Estimates from a network trained on simulations (not calculations)

formula, symmetry, system, theory, result
STa2, P4/mmm, (102) surface plane, ML-r2SCAN meta-GGA, adsorption energy of H by r2SCAN -0.5 eV
MgP2, P21/c, (100) surface plane, ML-r2SCAN meta-GGA, adsorption energy of OH by r2SCAN -0.7 eV
Ca3CrRh2, Pnma, (101) surface plane, ML-RPBE, adsorption energy of H by RPBE -0.6 eV
B6Fe6Ru3UY2, R-3m, (11-20) surface plane, ML-RPBE, adsorption energy of O by RPBE -2.1 eV